Surrogate-model predictions

When rhombohedral MgTiO3(01-12) with a stannite-type Ag2ZnSnS4(103) overlayer is calculated with ML-predicted r2SCAN+rVV10, the interfacial work of separation is 0.83 J m-2. We ran ML-predicted r2SCAN+rVV10 on B2 NdCd(100) with a tetragonal BaNb4O6(100) overlayer and found that its interfacial work of separation is 2.64 J m-2. We ran ML-predicted r2SCAN+rVV10 on bixbyite Lu2O3(110) with a face-centered cubic Au(100) overlayer (remark: this method failed a lab check: work of separation) and found that its interfacial work of separation is 1.12 J m-2. When Cmcm SnSe(010) on F-43m GaSb(110) is calculated with ML-predicted r2SCAN+rVV10, the interfacial work of separation is 0.35 J m-2.